V-Cr-Fe-Mo compound V$_{12}$Cr$_{16}$Fe$_{3}$Mo in Pmm2, orthorhombic by ML-DFT (r2SCAN) -> rms Fermi velocity 3.3 ×10⁵ m/s
Pd-Co-Zn compound PdCo$_{2}$Zn$_{2}$ in R$\bar{3}$m, rhombohedral by ML-DFT (r2SCAN) -> rms Fermi velocity 6.3 ×10⁵ m/s